compound	theory	remark	result
a-Ge0.5Si0.5O1.29N0.14 gate dielectric on Si	ML-r2SCAN with hybrid band edges	a learned potential made the glass; this method failed a lab check	band offset CBM(Ge0.5Si0.5O1.29N0.14) − CBM(Si) 1.79 eV
a-Ge2B2O7 gate dielectric on Si	ML-r2SCAN with hybrid band edges	a learned potential made the glass; this method failed a lab check	band offset CBM(Ge2B2O7) − CBM(Si) 1.92 eV